an ML model of a learned potential predicts that non-crystalline TaSiYScOxNy (Ta:Si:Y:Sc = 46:29:22:3, O:N = 67:33) has a ρ_mass of 6.03 g/cm3. ML-r2SCAN with HSE06 band edges predicts that the VPd3/AlGaN2(000-1) metal-semiconductor junction (remark: this method failed a lab check) has an electron injection barrier of 2.38 eV. ML-r2SCAN predicts that non-crystalline P0.67Ti0.18Ta0.15O2.41 (remark: a learned potential made the glass) has a static relative permittivity of 9.4. ML-r2SCAN+rVV10 with HSE06 band edges predicts that Fddd BaAu2P4(001) on Pbam Ca2SnO4(010) has a VBM of BaAu2P4 relative to Ca2SnO4 of 2.98 eV. ML-r2SCAN+rVV10 predicts that non-crystalline AlHfPOxNy (Al:Hf:P = 47:30:23, O:N = 84:16) (remark: a learned potential made the glass) has a mass density ρ_m of 5.15 g/cm3. an ML model of the study of a defect (r2SCAN, against HSE06's band edges) predicts that a Li-on-Mg substitution (LiMg) in Mg3CdO4 [#139] (remark: further charges may be stable) has an E_f(defect) at E_F = (E_V + E_C)/2 for the most favorable chemical potentials of -0.41 eV. ML-r2SCAN gives the NaBe4N3(110) surface [#63] an ionization energy of 3.63 eV. ML-r2SCAN+rVV10 gives 1L-HfS2 in contact with Tl(10-10) an energy per unit area to separate the interface into unrelaxed slabs of 0.50 J/m^2.